Machine-learning estimates, not calculations

ML-estimated r2SCAN+rVV10 predicts that a film of Ru2Si (100) on TaNi3 (001) has a separation work of 4.91 J/m2.

ML-estimated r2SCAN+rVV10 gives a film of CrSb (0001) on Ni3Ge (111) a separation work of 2.42 J/m2.

ML-estimated r2SCAN+rVV10 gives a film of Pt (100) on NaLuS2 (0001) (remark: this method failed a lab check: work of separation) a separation work of 0.66 J/m2.

ML-estimated r2SCAN+rVV10 predicts that a film of YRh2 (100) on Mo2GaC (0001) has a separation work of 4.23 J/m2.

ML-estimated r2SCAN+rVV10 gives a film of TiO (001) on Nb3Si2 (111) a separation work of 2.96 J/m2.

ML-estimated r2SCAN+rVV10 predicts that a film of YB2 (11-20) on YGe (001) has a separation work of 2.18 J/m2.

ML-estimated r2SCAN+rVV10 predicts that a film of Nb3Pt (100) on Zr3Te (110) has a separation work of 4.28 J/m2.

ML-estimated r2SCAN+rVV10 predicts that a film of δ-NbN (100) on Zr3Te (100) has a separation work of 2.5 J/m2.

ML-estimated r2SCAN+rVV10 predicts that a film of SrAgP (10-10) on BaCl2 (001) has a separation work of 0.52 J/m2.

ML-estimated r2SCAN+rVV10 gives a film of NiSi3P4 (100) on CdP2 (100) a separation work of 0.8 J/m2.

ML-estimated r2SCAN+rVV10 gives Pm-3m ZrIr3(100) on C2/m CuAl(001) a separation work of 5.99 J/m2.

ML-estimated r2SCAN+rVV10 gives a film of Cu2CdSiS4 (010) on YI3 (0001) a separation work of 0.23 J/m2.

ML-estimated r2SCAN+rVV10 gives a film of Mg2Si (110) on TbNiSb (110) a separation work of 1.93 J/m2.

ML-estimated r2SCAN+rVV10 predicts that Cmcm NiB(010) on I4/mcm W2B(211) has a separation work of 4.19 J/m2.

ML-estimated r2SCAN+rVV10 predicts that Si-terminated caesium chloride-structured RuSi (111) with an Ir (111) overlayer (remark: this method has passed no lab check, and failed one on pairs that react) has an ideal work of separation (W_sep) of 4.34 J/m2.

ML-estimated r2SCAN+rVV10 predicts that a film of Sb (0001) on As (0001) has a separation work of 0.33 J/m2.